| crystal | method | electron barrier [eV] |
|---|---|---|
| MgWO₄(1̄11)/CoAl(110) interface | ML-r²SCAN+rVV10 with HSE06 band edges | 0.79 |
| Pd(111) on Si3N4(10−10) (α-silicon nitride structure) | ML-r²SCAN+rVV10 with HSE06 band edges | 4.43 |
| La₂O₃(0001)/CuPd(110) interface | ML-r²SCAN+rVV10 with HSE06 band edges | 2.67 |
| CaTiO₃(001)/CuPd(110) interface | ML-r²SCAN+rVV10 with HSE06 band edges | 0.56 |
| BeAl₂O₄(100)/Ga(010) interface | ML-r²SCAN+rVV10 with HSE06 band edges | 4.61 |
| TeO₂(100)/Ta(110) interface | ML-r²SCAN+rVV10 with HSE06 band edges | 1.76 |
| YAlO₃(001)/Ni(111) interface | ML-r²SCAN+rVV10 with HSE06 band edges | 3.55 |
| KBr(110)/CuPd(110) interface | ML-r²SCAN+rVV10 with HSE06 band edges | 2.36 |
| PbF₂(111)/Cu(111) interface | ML-r²SCAN+rVV10 with HSE06 band edges | 2.34 |
| LaGaO₃(010)/Rh(111) interface | ML-r²SCAN+rVV10 with HSE06 band edges | 3.08 |
| CaTiO₃(001)/Cu(001) interface | ML-r²SCAN+rVV10 with HSE06 band edges | 0.22 |
| La-ended La₂SiO₅(010)/Zn(0001) interface | ML-r²SCAN+rVV10 with HSE06 band edges | 2.29 |
| CaF₂(110)/Al₃Sc(111) interface | ML-r²SCAN+rVV10 with HSE06 band edges | 3.26 |
| LiTaO₃(112̄0)/Cu₃Au(111) interface | ML-r²SCAN+rVV10 with HSE06 band edges | 1.40 |
| NaCl(001)/Pd(111) interface | ML-r²SCAN+rVV10 with HSE06 band edges | 3.19 |
| BaWO₄(001)/Ta(110) interface | ML-r²SCAN+rVV10 with HSE06 band edges | 1.53 |
| MgCO₃(101̄4)/Cr(110) interface | ML-r²SCAN+rVV10 with HSE06 band edges | 2.33 |
| Si-ended La₂SiO₅(010)/CoAl(110) interface | ML-r²SCAN+rVV10 with HSE06 band edges | 2.18 |
| BaO-ended BaSnO₃(001)/Cu₃Au(111) interface | ML-r²SCAN+rVV10 with HSE06 band edges | 0.06 |
| 4H-structured SiC(112̄0)/Mo(110) interface | ML-r²SCAN+rVV10 with HSE06 band edges | 1.40 |
| CuAu(101) on Bi2O3(−101) (bismite structure) | ML-r²SCAN+rVV10 with HSE06 band edges | 1.65 |
| Tl(0001) on Al2O3(0001) (corundum structure) | ML-r²SCAN+rVV10 with HSE06 band edges | 4.79 |
| LiNbO₃(112̄0)/Tl(0001) interface | ML-r²SCAN+rVV10 with HSE06 band edges | 0.58 |
| ZnO(112̄0)/Co(0001) interface | ML-r²SCAN+rVV10 with HSE06 band edges | 0.07 |
| Sr₂TiO₄(001)/W(110) interface | ML-r²SCAN+rVV10 with HSE06 band edges | -0.19 |
| Ga(010) on Sr2TiO4(001) (K2NiF4 structure) | ML-r²SCAN+rVV10 with HSE06 band edges | 0.33 |
| LaGaO₃(100)/Cu(001) interface | ML-r²SCAN+rVV10 with HSE06 band edges | 1.97 |
| SrO(001)/Ga(010) interface | ML-r²SCAN+rVV10 with HSE06 band edges | 2.30 |
| Cr(110) on CdF2(111) (fluorite structure) | ML-r²SCAN+rVV10 with HSE06 band edges | 0.17 |
| MgSiN₂(100)/Pd(111) interface | ML-r²SCAN+rVV10 with HSE06 band edges | 3.62 |
| Al(111) on LaInO3(001) (orthorhombic perovskite structure) | ML-r²SCAN+rVV10 with HSE06 band edges | 0.92 |
| Rh(111) on LaScO3(010) (orthorhombic perovskite structure) | ML-r²SCAN+rVV10 with HSE06 band edges | 3.49 |